README: all listed values are machine-learned estimates of what the stated method would give and should not be cited as calculations or measurements. Some random noise has been added.

The table lists the estimated r2SCAN interfacial segregation energy (energy at the preferred interface site, taking the semiconductor interior as zero) for an extra Zn atom between lattice sites located at the Si(001)/ScAs boundary (remark: an idealized interface) as -1.4 eV.
Our estimated r2SCAN estimate of the segregation energy (energy change on moving the dopant from inside the semiconductor to its most stable interface site) for one B atom in place of a host Ge atom at the PtPb4 (relaxed from COD 1539051)/Ge(111) interface (remark: an idealized interface) is about -0.23 eV.
In the case of the P_Ge substitutional defect at the interface of amorphous TiZrO4 on Ge(001) (remark: an idealized interface; a learned potential made the glass), the interfacial segregation energy (energy at the preferred interface site, taking the semiconductor interior as zero) from estimated r2SCAN is -0.9 eV.
[estimated r2SCAN] The minimum segregation energy (interface minus semiconductor interior, at the most favourable site) for Al on the Ge sublattice at the interface between ZrSi2 and Ge(001) (remark: an idealized interface) is about -0.8 eV.
For reference, the estimated r2SCAN interface segregation energy for an interstitial Au atom at the junction of ScGe (CrB type) and SiGe(001) (remark: an idealized interface) is -1.3 eV.
In estimated r2SCAN, the bulk-to-interface segregation energy associated with the N_Si substitutional defect at the interface that Si(110) forms with Na (bcc) (remark: an idealized interface) is -2.5 eV.
System: a single Na interstitial at the SiGe3(001) face beneath a layer of amorphous Ta0.8Zr0.2O2.4 (remark: an idealized interface; a learned potential made the glass); functional: estimated r2SCAN; solute segregation energy (energy with the dopant at its preferred interface site less that with it in the semiconductor): about -2.8 eV.
The segregation energy (energy change on moving the dopant from inside the semiconductor to its most stable interface site) obtained with estimated r2SCAN for substitutional P on the Ge site where Y3Si5 (AlB2 type with ordered vacancies) meets Ge(110) (remark: an idealized interface) is about -1.5 eV.
With the estimated r2SCAN functional, the segregation energy for interstitial W sitting between the Ti3Pt5 film and the Si(111) surface (remark: an idealized interface) works out to about -2.1 eV.
Estimated r2SCAN puts the segregation energy (best interface site versus semiconductor bulk, negative values favour pile-up) for Ti (hcp) on SiGe(001) with Se on a host lattice site at the interface (remark: an idealized interface) at -3.35 eV.
[estimated r2SCAN] The minimum segregation energy (interface minus semiconductor interior, at the most favourable site) for one Te atom in place of a host Si atom at an interface site in the amorphous SnO2/Si(001) stack (remark: an idealized interface; a learned potential made the glass) is -1.8 eV.
Property: best-site segregation energy (interface minus semiconductor interior); system: one Hf atom in an interstitial position at the interface between amorphous Ti0.8Zr0.2O2 and Ge(001) (remark: an idealized interface; a learned potential made the glass); estimated r2SCAN value: -6.5 eV.
For a system consisting of one Sb atom in place of a host Si atom at the plane of contact between amorphous Si0.6Ca0.4O1.16N0.29 and SiGe(001) (remark: an idealized interface; a learned potential made the glass), the estimated r2SCAN dopant segregation energy (best interface site relative to the semiconductor interior, negative if the interface is preferred) is -0.4 eV.
Density functional theory with estimated r2SCAN puts the best-site segregation energy (interface minus semiconductor interior) for the B interstitial located at the Ge(001)/WSi2 boundary (remark: an idealized interface) at -2.88 eV.
